Output of a DFT surrogate for materials that may not exist (not first-principles results):

Q: What does ML-r²SCAN+U give for orthorhombic WMn6U2Pu3O24 (No. 65)?
A: The vibrational Helmholtz energy A_vib at 100 K is 60.7 meV/atom.

Task: estimate the ML-r2SCAN meta-GGA result for orthorhombic CdZr3Mg2S9 (No. 33).
Answer: vibrational Helmholtz energy A_vib at 100 K 35.7 meV/atom

Q: What does ML-r²SCAN+U give for tetragonal NiICrO4 (No. 91)?
A: The vibrational Helmholtz energy A_vib at 100 K is 62.8 meV/atom.

Task: estimate the ML-r2SCAN meta-GGA result for orthorhombic Mo8Al24Mn4Ba3 (No. 31).
Answer: vibrational Helmholtz energy A_vib at 100 K 39.8 meV/atom

Task: estimate the ML-r²SCAN+rVV10 result for monoclinic SiTeO (No. 14).
Answer: vibrational Helmholtz energy A_vib at 100 K 58.6 meV/atom

Task: estimate the ML-r2SCAN meta-GGA result for Mg3GeC (Pm-3m).
Answer: vibrational Helmholtz energy A_vib at 100 K 47.6 meV/atom

Task: estimate the ML-r2SCAN meta-GGA result for orthorhombic Au2La (No. 74).
Answer: vibrational Helmholtz energy A_vib at 100 K 2.3 meV/atom

Q: What does ML-r²SCAN+rVV10 give for triclinic Bi2AuF12 (No. 2)?
A: The vibrational Helmholtz energy A_vib at 100 K is 42.0 meV/atom.